These calculated values have been blurred a little, so none is exact.

Property: lowest energy found relative to the nearest pair (charge -3, 4.43 Å apart); system: C on O's site next to Y on Hf's site in HfZrO4 (Pc, an ordered alloy); approximate r2SCAN value: -0.50 eV.
If you need the lowest energy found relative to the nearest pair (charge +3, 4.35 Å apart) for F on C's site next to a vacancy of C in 4H-SiC (P63mc), approximate r2SCAN gives 1.2 eV.
The approximate r2SCAN value of the lowest energy found relative to the nearest pair (charge -1, 4.57 Å apart) for a defect pair of a Zn vacancy defect and a F-on-O substitution in wurtzite ZnO is 0.68 eV.
The approximate r2SCAN number for the lowest energy found relative to the nearest pair (charge -1, 5.68 Å apart) of Ga on Ge's site next to Si on Ge's site in diamond-cubic Ge (Fd-3m) is about -0.3 eV.
Approximate r2SCAN | Sc on Zr's site next to Ta on Zr's site in monoclinic ZrO2 (P21/c) | lowest energy found relative to the nearest pair (charge 0, 4.56 Å apart) | about 0.08 eV
Approximate r2SCAN puts the lowest energy found relative to the nearest pair (charge -2, 4.52 Å apart) for a defect pair of Ga at a substitutional site and B at a substitutional site in diamond cubic Si (Fd-3m) at -0.2 eV.
With exchange and correlation described by approximate r2SCAN, the lowest energy found relative to the nearest pair (charge -1, 4.5 Å apart) for a defect pair of a Be-on-Ga substitution and a B-on-Ga substitution in wurtzite GaN is 0.04 eV.
According to approximate r2SCAN, the lowest energy found relative to the nearest pair (charge -2, 3.64 Å apart) for Li on Mg's site next to N on O's site in MgO (Fm-3m) equals -0.6 eV.
If approximate r2SCAN is used for a defect pair of a Hf-on-Al substitution and a F-on-O substitution in α-Al2O3, the resulting lowest energy found relative to the nearest pair (charge +2, 3.43 Å apart) is about -0.2 eV.
Result for a defect pair of an O antisite on the N site and a B-on-Si substitution in Si2N2O (Cmc21), approximate r2SCAN level, lowest energy found relative to the nearest pair (charge 0, 3.23 Å apart): about 1.2 eV.
What does approximate r2SCAN give for the lowest energy found relative to the nearest pair (charge 0, 4.61 Å apart) of a defect pair of a Nb-on-Mo substitution and a F-on-S substitution in 2H-MoS2 (P63/mmc)? 0.80 eV.
Method: approximate r2SCAN; property: lowest energy found relative to the nearest pair (charge -2, 4.42 Å apart); structure: a defect pair of a Zr-on-Hf substitution and a C-on-O substitution in HfO2 (Pca21); value: about -0.04 eV.
With the approximate r2SCAN functional, the lowest energy found relative to the nearest pair (charge +2, 3.23 Å apart) for Mg on Ga's site next to a vacancy of N in wurtzite GaN (P63mc) works out to -0.04 eV.
Note that the approximate r2SCAN lowest energy found relative to the nearest pair (charge -1, 4.56 Å apart) for a defect pair of a Ti-on-Zr substitution and a Ga-on-Zr substitution in monoclinic ZrO2 is about 0.09 eV.
